Surrogate-model predictions

Task: estimate the ML-r2SCAN result for F(Si) diffusing via V(Si) [+1] in SiC (4H).
Answer: kinetic barrier to long-range diffusion 5.8 eV